Hf₃SnO₈ (hafnium tin oxide) (P2, #3), point defect Al_Hf | ML-r2SCAN with HSE06 band edges (remark: further charges may be stable) | transition level above valence band (0/-1): 1.4 eV